Surrogate-model predictions for possibly hypothetical materials (not first-principles results)

Calculations on Ca5Mg2Zn3Pb5W5O30 (Cc, no. 9) with ML-r2SCAN+rVV10 yield an estimated bandgap energy of 2.8 eV.

Calculations on a dititanium oxide (01-11) (P-3m1) contact on ScAl3C3 (0001) (P6_3/mmc) with ML-r2SCAN+rVV10 with HSE06 band edges (remark: this method failed a lab check) yield an n-SBH of 0.5 eV.

Calculations on the point defect v_O[0] in LaGaFeO4 (Imma, no. 74) (O-rich) with ML-r2SCAN meta-GGA yield a formation enthalpy of 4.5 eV.

With ML-r2SCAN+U, we obtain for BeV2O6 (C2/m) (at 300 K) a κ_lat without phonon-isotope scattering of 6 W/m·K.